Output of a DFT surrogate for materials that may not exist (not first-principles results).

When GaFe<sub>4</sub>Ni<sub>2</sub> (R-3, No. 148) is calculated with ML-r2SCAN, the maximum Drude plasma frequency is 4.97 eV.
When Hf2AlFe3Sn16 (P-42m) is calculated with ML-r2SCAN, the maximum Drude plasma frequency is 2.40 eV.
We ran ML-r2SCAN on Cr<sub>5</sub>Ni (Ibam, No. 72) and found that its maximum Drude plasma frequency is 2.38 eV.
When Mg2Au5Al (Pbam) is calculated with ML-r2SCAN, the maximum Drude plasma frequency is 7.32 eV.